Q: What does ML-r²SCAN+rVV10 with HSE06 band edges give for the fcc Cu(111)/rhombohedral CuAlO2(01-12) interface (remark: this method failed a lab check)?
A: The electron barrier is 1.56 eV.